According to ML-r2SCAN+rVV10, Lu3N2 [R-3m] has a zero point energy of 46 meV/atom.

At the ML-r2SCAN+rVV10 level, HgBr2 [P-3m1, trigonal] shows a zero point energy of 16 meV/atom.

According to ML-r²SCAN, Cd2TiOF6 [Cc, monoclinic] has a zero point energy of 51 meV/atom.

According to ML-r²SCAN, Mg2InTaO6 [R3, rhombohedral] has a zero point energy of 69 meV/atom.

According to ML-r²SCAN, Li2Ta2TeWO12 [P2/m, monoclinic] has a zero point energy of 72 meV/atom.

According to ML-r²SCAN, GGG (Gd3Ga5O12) has a zero point energy of 66 meV/atom.

At the ML-r²SCAN level, SrMo8O24 [Pmm2, orthorhombic] shows a zero point energy of 72 meV/atom.

At the ML-r2SCAN+rVV10 level, Sr3NCl3 [I4132] shows a zero point energy of 32 meV/atom.

According to ML-r2SCAN+rVV10, Li4B9S9 [Pmmm, orthorhombic] has a zero point energy of 82 meV/atom.

According to ML-r²SCAN, AgHfTi2O7 [C2, monoclinic] has a zero point energy of 65 meV/atom.

At the ML-r²SCAN level, Cs3NpO4 [Amm2, orthorhombic] shows a zero point energy of 37 meV/atom.

At the ML-r2SCAN+rVV10 level, AtBr3 [Cmcm, orthorhombic] shows a zero point energy of 17 meV/atom.

According to ML-r²SCAN, Cu2ZnSiTe2Se2 [Fmm2, orthorhombic] has a zero point energy of 29 meV/atom.

According to ML-r2SCAN+U, MgZn2V2O8 [I4_1/acd, tetragonal] has a zero point energy of 72 meV/atom.

According to ML-r²SCAN, PdRuF6 [R-3] has a zero point energy of 53 meV/atom.

At the ML-r²SCAN level, SrVO2(AsO4) [P21/c] shows a zero point energy of 74 meV/atom.

At the ML-r2SCAN+rVV10 level, ordered Mg0.5Cd0.5Te [Cm, monoclinic] shows a zero point energy of 24 meV/atom.

According to ML-r2SCAN+rVV10, Na4Ag6Bi5Sb5S20 [P-1, triclinic] has a zero point energy of 28 meV/atom.

At the ML-r²SCAN level, Mg4InPSe4 [Cmc21] shows a zero point energy of 36 meV/atom.

According to ML-r²SCAN, MgScGaO4 [P2/m, monoclinic] has a zero point energy of 72 meV/atom.

According to ML-r2SCAN+rVV10, Na2ZnSe2 [Ibam, orthorhombic] has a zero point energy of 25 meV/atom.

According to ML-r²SCAN, Na2ThS3 [C2, monoclinic] has a zero point energy of 31 meV/atom.

At the ML-r2SCAN+U level, VMnS3 [Pnma, orthorhombic] shows a zero point energy of 41 meV/atom.

At the ML-r2SCAN+U level, MgV(GeO3)2 [R-3] shows a zero point energy of 77 meV/atom.

At the ML-r²SCAN level, K4CdO3 [Imm2, orthorhombic] shows a zero point energy of 35 meV/atom.

At the ML-r²SCAN level, FeTc3AsP3O15 [P1] shows a zero point energy of 84 meV/atom.

At the ML-r²SCAN level, La2PtO2 [I4/mmm, tetragonal] shows a zero point energy of 38 meV/atom.

According to ML-r2SCAN+rVV10, Ba4In2Fe2AgBSe12 [P-1] has a zero point energy of 27 meV/atom.

According to ML-r²SCAN, Cu2PdSiS4 [I-42m, tetragonal] has a zero point energy of 43 meV/atom.

At the ML-r²SCAN level, RbSbO3 [P2_1/m, monoclinic] shows a zero point energy of 61 meV/atom.

According to ML-r²SCAN, Ag2CdSiPo2Se2 [C2] has a zero point energy of 23 meV/atom.

According to ML-r²SCAN, Y6Co16Ru7 [Fm-3m, cubic] has a zero point energy of 32 meV/atom.